Estimated by a model fitted to DFT

With estimated r2SCAN+rVV10, we obtain for Pm3̄m YPd₃(111) deposited on P6₃/m Si₃N₄(101̄0) (remark: this method failed a lab check: work of separation) an ideal work of separation of 2.56 J m-2.

Calculations on Pm3̄m TmAu(110) deposited on R3̄m RbTbS₂(101̄4) with estimated r2SCAN+rVV10 (remark: this method failed a lab check: work of separation) yield an ideal work of separation of 1.23 J m-2.

With estimated r2SCAN+rVV10, we obtain for P6₃/mmc Mg(0001) deposited on P6₃mc ZnO(112̄0) (remark: this method failed a lab check: work of separation) an ideal work of separation of 1.46 J m-2.

With estimated r2SCAN+rVV10, we obtain for I4/m Ti5Se4(100) on C2/c Ba2ZnO3(001) (remark: this method failed a lab check: work of separation) an ideal work of separation of 0.73 J m-2.

Calculations on Os(0001) in contact with Ca-terminated orthorhombic perovskite-structured CaTiO₃(010) with estimated r2SCAN+rVV10 (remark: this method failed a lab check: a work of adhesion's change between two substrates) yield an ideal work of separation of 0.95 J m-2.

Calculations on P6₃/mmc Hf₂S(0001) deposited on C2/c GdNbO₄(110) with estimated r2SCAN+rVV10 (remark: this method failed a lab check: work of separation) yield an ideal work of separation of 2.15 J m-2.

Calculations on Pm3̄m RuAl(110) deposited on I4̄2m Cu₂ZnSiTe₄(110) with estimated r2SCAN+rVV10 (remark: this method failed a lab check: work of separation) yield an ideal work of separation of 1.35 J m-2.

With estimated r2SCAN+rVV10, we obtain for Sr(001) in contact with scheelite-structured PbWO₄(001) (remark: this method failed a lab check: a work of adhesion's change between two substrates) an ideal work of separation of 1.09 J m-2.